monoclinic Mg4Ag2In5 (P2/m, No. 10) | ML-DFT-r2SCAN | interband contribution to ε_2 at 2 eV: 15.8
tetragonal Sc5NiTi4 (P4/mmm, No. 123) | ML-DFT-r2SCAN | absorption cross section per unit volume of a small sphere in water from 700 to 1350 nm: 6.00 μm²/μm³